Machine-learning estimates for materials that may not exist (not first-principles results).

When Co2MnGa(110) with a TaC(100) overlayer is calculated with ML-r2SCAN+rVV10, the ΔΦ (TaC relative to Co2MnGa) is -1.15 eV.
We ran ML-r2SCAN+rVV10 on Ta(100) with a LaS(100) overlayer, coincidence cell 2 and found that its ΔΦ (LaS relative to Ta) is -1.92 eV.
When TaB2(10-11) with an YRh2(100) overlayer is calculated with ML-r2SCAN+rVV10, the ΔΦ (YRh2 relative to TaB2) is -0.36 eV.
We ran ML-r2SCAN+rVV10 on SrPd2(100) with a Hf2Te(100) overlayer, coincidence cell 2 and found that its ΔΦ (Hf2Te relative to SrPd2) is 0.11 eV.
When NdSe(100) with a Zr3Al3C5(0001) overlayer is calculated with ML-r2SCAN+rVV10, the ΔΦ (Zr3Al3C5 relative to NdSe) is 0.63 eV.
When Ti2AlC(0001) with a Ti2InN(0001) overlayer is calculated with ML-r2SCAN+rVV10, the ΔΦ (Ti2InN relative to Ti2AlC) is -0.01 eV.
We ran ML-r2SCAN+rVV10 on Ni5Ge3(100) with a LaB6(111) overlayer and found that its ΔΦ (LaB6 relative to Ni5Ge3) is -0.98 eV.
When WB2(0001) with a HoHg(111) overlayer is calculated with ML-r2SCAN+rVV10, the ΔΦ (HoHg relative to WB2) is -1.73 eV.
When NdGa2(10-11) with a TiAlN2(001) [rock salt (100)] overlayer is calculated with ML-r2SCAN+rVV10, the ΔΦ (TiAlN2 relative to NdGa2) is -2.33 eV.
When Cmc21 MoP2(111) on Fm-3m Cu(100), fit 2 is calculated with ML-r2SCAN+rVV10, the ΔΦ (MoP2 relative to Cu) is 0.17 eV.
When NbAs2(001) with a Ga(111) overlayer, coincidence cell 4 is calculated with ML-r2SCAN+rVV10, the ΔΦ (Ga relative to NbAs2) is 0.37 eV.
When Re(0001) with a Ti2AlC(0001) overlayer is calculated with ML-r2SCAN+rVV10, the ΔΦ (Ti2AlC relative to Re) is -0.23 eV.
When I4/mcm Pt3Ge(101) on Pm-3m LuMg(111) is calculated with ML-r2SCAN+rVV10, the ΔΦ (Pt3Ge relative to LuMg) is 2.39 eV.
When cubic TaN(100) with a NdPt2(110) overlayer is calculated with ML-r2SCAN+rVV10, the ΔΦ (NdPt2 relative to TaN) is 0.70 eV.
We ran ML-r2SCAN+rVV10 on Pt2B(0001) with a Bi3Se4(0001) overlayer and found that its ΔΦ (Bi3Se4 relative to Pt2B) is -0.75 eV.
We ran ML-r2SCAN+rVV10 on CoSi2(111) with an YZn(110) overlayer and found that its ΔΦ (YZn relative to CoSi2) is -1.54 eV.